{"compound": "YTiO3", "space_group": "P-3", "method": "ML-r2SCAN+U", "E_f [eV/atom]": -3.54}
{"compound": "Mn₃Se₂S", "space_group": "P6̄m2, hexagonal", "method": "ML-r2SCAN+rVV10", "E_f [eV/atom]": -0.96}
{"compound": "Ti₅Sn₄Al", "space_group": "P4/mmm, tetragonal", "method": "ML-r2SCAN meta-GGA", "E_f [eV/atom]": -0.33}
{"compound": "Ni₆MnWO₈", "space_group": "Fm3̄m, cubic", "method": "ML-r2SCAN+U", "E_f [eV/atom]": -1.25}
{"compound": "MnSi₃", "space_group": "P2₁/m, monoclinic", "method": "ML-r2SCAN meta-GGA", "E_f [eV/atom]": -0.09}
{"compound": "TiTaW₄", "space_group": "Cmmm, orthorhombic", "method": "ML-r2SCAN meta-GGA", "E_f [eV/atom]": -0.09}
{"compound": "Mg₆Al₂NiP₆Ir₂Rh", "space_group": "Pmmn, orthorhombic", "method": "ML-r2SCAN meta-GGA", "E_f [eV/atom]": -0.79}
{"compound": "La₈PtCu₂", "space_group": "C2/m, monoclinic", "method": "ML-r2SCAN meta-GGA", "E_f [eV/atom]": -0.27}